Surrogate-model predictions

| Compound | Space group | System | Theory | Result |
|---|---|---|---|---|
| zinc-blende BAs | - | Cr_i in charge state +3 | ML-HSE06 | migration enthalpy 2.46 eV |
| SiC | F-43m | nitrogen hopping via vacancies, 3C, on Si's site, paired with a vacancy of Si, charge -1 | ML-r2SCAN | long-range migration barrier 5.74 eV |
| LiTaO3 | - | Y interstitial with charge +3, rhombohedral | ML-estimated r2SCAN | activation energy for migration 2.66 eV |
| α-quartz SiO2 | - | interstitial H in the -1 charge state | surrogate HSE06 | kinetic barrier to long-range diffusion 0.74 eV |
| rutile GeO2 | - | C atom at an interstitial site, q = +4 | ML-predicted r2SCAN | kinetic barrier to long-range diffusion 1.48 eV |
| ZnTe | F-43m | Mn migration by the vacancy mechanism, zinc-blende, on Zn's site, paired with a vacancy of Zn, charge -1 | surrogate r2SCAN | energy barrier for diffusion (excluding formation) 1.3 eV |
| bcc Ta | - | Fe_Ta–V_Ta complex | surrogate r2SCAN | migration barrier 1.21 eV |
| CaF2 | - | Bi atom at an interstitial site in the +5 charge state, fluorite-type | ML-predicted r2SCAN | activation energy for migration 3.02 eV |
| MoS2 | P63/mmc | interstitial Ru atoms with charge +1, bulk 2H | ML-estimated HSE06 | migration energy 1.16 eV |
| C | - | S on interstitial sites in the -2 charge state, diamond-cubic | ML-estimated r2SCAN | long-range migration barrier 3.87 eV |
| ZrO2 | P21/c | Fe substituting Zr and migrating via a Zr vacancy [-3], monoclinic | estimated r2SCAN | diffusion barrier 2.74 eV |
| ZrSiO4 | I41/amd | Pd interstitial in charge state +2, zircon-type | ML-predicted r2SCAN | diffusion barrier 0.81 eV |